Estimates, from a fitted model

For each compound: ML-estimated Debye temperature [K]; ML-estimated temperature of fusion [K]; ML-estimated thermal conductivity κ [W/(m K)]; ML-estimated bulk modulus [GPa]
K₃Cd₂IrO₆ is 280 1163 2.2 73
DyGe₂Au₂ is 210 1297 20 110
CaSr₂Sb₂ is 210 1515 1.7 33
YGePd is 300 1804 13 110
Si₀.₄₄Ge₀.₅₆ is 450 1284 62 80
Au₀.₁₁Pt₀.₈₉Te₂ is 200 1259 8 61
GaCuHg₂Te₄ is 170 960 1.3 44
Nb₂₀.₄Co₀.₅₇Ge₃.₉Ru₅.₁₃ is 400 2143 12 220
hexagonal SrIr₃Ge₂ (P6/mmm, no. 191) is 330 2061 19 180
MgTiCu₂Sb₂ is 300 1206 2.0 78
Rb3NbS4 is 170 1149 1.0 18
AuSe₂ is 170 868 2.5 37
Li₂P₁₂S₃₁ is 210 621 2.0 14
FeSi₀.₈MnP₀.₂ is 520 1520 7.8 140
HfSiRh is 340 2376 10 190
InBiSe is 150 844 1.4 29
La₃Bi₄Rh₃ is 200 1529 1.4 90
TaPdSe₅ is 180 1116 4.4 35
cubic ZrFe₂Mg (Fm-3m, no. 225) is 390 1373 13 110
Sc₀.₉₇Ti₀.₀₃ is 350 1687 14 57
orthorhombic LiSnLu (Pnma, no. 62) is 270 1555 2.8 58
CrCuNi is 410 1365 27 150
P63/mmc Ba0.28Sr0.72Pb3 is 130 967 12 36
CaCoAs is 310 1521 3.4 70